A fitted model's guesses for possibly hypothetical materials (not calculations)

ML-r²SCAN run on tetragonal W2Ir2Fe2GaAs [P-4m2] finished: imaginary part of the dielectric constant at a wavelength of 633 nm = 26.1
ML-r²SCAN+rVV10 run on Ba21Sr6P4Pd4 [Fm-3m] finished: imaginary part of the dielectric constant at a wavelength of 633 nm = 7.0
ML-r²SCAN run on monoclinic NiCu2In5 [C2/m] finished: imaginary part of the dielectric constant at a wavelength of 633 nm = 24.4
ML-r²SCAN run on tetragonal AlZn3Ni5Ag [P4/mmm] finished: imaginary part of the dielectric constant at a wavelength of 633 nm = 14.2
ML-r²SCAN run on orthorhombic Pd2AlSb2 [Ibca] finished: imaginary part of the dielectric constant at a wavelength of 633 nm = 21.8
ML-r²SCAN run on rhombohedral Y5In2C2N [R-3m] finished: imaginary part of the dielectric constant at a wavelength of 633 nm = 12.8
ML-r²SCAN run on orthorhombic Y3Pt2Ga9 [Immm] finished: imaginary part of the dielectric constant at a wavelength of 633 nm = 27.4
ML-r²SCAN run on orthorhombic AgAu2Zn [Cmmm] finished: imaginary part of the dielectric constant at a wavelength of 633 nm = 6.0
ML-r²SCAN run on triclinic TiMnAuAl [P1] finished: imaginary part of the dielectric constant at a wavelength of 633 nm = 20.6
ML-r²SCAN run on Pt3Rh4O [I4/mmm] finished: imaginary part of the dielectric constant at a wavelength of 633 nm = 25.3
ML-r²SCAN run on trigonal MgZrAu2Zn2 [P-3m1] finished: imaginary part of the dielectric constant at a wavelength of 633 nm = 16.2
ML-r²SCAN run on orthorhombic Sc2VC3 [Pbam] finished: imaginary part of the dielectric constant at a wavelength of 633 nm = 12.8